Machine-learning estimates, not calculations

ZnS(100) [F-43m] with a LiOH(001) [P4/nmm] overlayer was studied in ML-estimated r²SCAN+rVV10, where its separation work equals 0.38 J/m^2.
the Y(0001)/X2 oxyorthosilicate-type Y₂SiO₅(001) interface was studied in ML-estimated r²SCAN+rVV10 (remark: this method failed a lab check: a work of adhesion's change between two substrates), where its ideal work of separation (W_sep) equals 1.52 J/m^2.